Estimated by a model fitted to DFT

## tetragonal O$_3$SrTi, complex formed by a rhenium dopant on a titanium site and hydrogen in an interstitial position
estimated hybrid DFT (HSE06) results
binding energy of the complex (Re$_{Ti}^{2+}$ + H$_{i}^{+}$ -> (Re$_{Ti}$–H$_{i}$)$^{3+}$, > 0 is attractive): -0.07 eV

## hexagonal GaN, complex formed by a germanium dopant on a gallium site and a tellurium dopant on a nitrogen site
estimated hybrid DFT (HSE06) results
binding energy of the complex (neutral pair from neutral constituents, > 0 is attractive): -0.57 eV

## 4H-CSi (No. 186), complex formed by manganese in an interstitial position and vanadium in an interstitial position
ML-predicted hybrid DFT (HSE06) results
binding energy of the complex (Fermi level in the middle of the gap, > 0 is attractive): 1.05 eV

## monoclinic HfO$_2$, complex formed by a carbon dopant on an oxygen site and a phosphorus dopant on a hafnium site
surrogate hybrid DFT (HSE06) results
binding energy of the complex (neutral pair from neutral constituents, > 0 is attractive): 3.72 eV